Estimated by a model fitted to DFT

| formula | space group | case | theory | result |
|---|---|---|---|---|
| monoclinic HfO2 | P21/c | complex of Nb occupying one Hf site and a single Cu atom replacing Hf at nearest-neighbour separation | ML-HSE06 | stabilization energy of the pair in Cu_Hf(-3) + Nb_Hf(0) → Cu_Hf–Nb_Hf(-3) 0.3 eV |
| theta-Al2O3 | C2/m | complex of Hf replacing an Al atom and Nb in place of one Al atom | ML-estimated HSE06 | binding energy (positive if they attract) (Hf_Al(+1) + Nb_Al(+1) → Hf_Al–Nb_Al(+2)) -0.32 eV |